Calculated results with some random noise added

- wurtzite ZnO (P63mc), nearest-neighbor pair of a Zn atom at an interstitial site and a Cu_Zn substitution: approximate HSE06 binding energy with pair and constituents neutral 2.37 eV
- baddeleyite-type HfO2, Si on Hf's site: approximate HSE06 +1/0 thermodynamic level (from VBM) 0.18 eV
- β-Ga2O3, Be_Ga-Li_i pair: approximate HSE06 defect-pair binding energy for Be_Ga(-1) + Li_i(+1) → Be_Ga–Li_i(0) 1.54 eV
- zinc-blende ZnTe, Cl atom occupying a Te site paired with a N_Te substitution: approximate HSE06 binding energy (positive if they attract) (between neutral defects) 3.02 eV
- BN, interstitial Pt atoms, q = 0, hexagonal: approximate r2SCAN migration barrier (within the (0 0 1) plane) 0.38 eV
- zinc-blende GaSb, W_i^0: approximate r2SCAN (remark: At the highest saddle the closed shell isn't the lowest electronic state; If the spin changes on the way, to 2 unpaired electrons, the barrier in r2SCAN in the smaller cell could be as low as 1.24 eV; In r2SCAN, in the smaller cell, this record's own spin lies at only 1.50 eV at the highest saddle of the path with 2 unpaired electrons; If the spin changes on the way, to 4 unpaired electrons, the barrier in HSE06 could be as low as 1.10 eV) migration enthalpy (in all three dimensions) 1.78 eV
- alpha-quartz SiO2 (P3221), Cu atom at an interstitial site beside Ge replacing a Si atom: approximate HSE06 (remark: the host may rearrange around Ge_Si–Cu_i(-1); the host may rearrange around Cu_i(-1)) stabilization energy of the pair in Ge_Si(0) + Cu_i(-1) → Ge_Si–Cu_i(-1) 1.7 eV
- zinc-blende CdTe, complex of In in place of one Cd atom and a missing Cd atom: approximate HSE06 binding energy with pair and constituents neutral 1.76 eV